Surrogate-model predictions

| Compound | Functional | Remark | Work of separation [J/m²] |
|---|---|---|---|
| film of cubic Ge(111) on antifluorite Na2O(110) | ML-estimated r2SCAN+rVV10 | - | 1.2 |
| P-6m2 NbN(10-10) on P-3m1 MgI2(0001) | ML-estimated r2SCAN+rVV10 | this method failed a lab check: work of separation | 0.3 |